formula & space group & theory & shear elastic modulus [GPa] \\
\hline
Y4SiBiTe2 & P2/m, #10 & ML-r2SCAN+rVV10 & 41 \\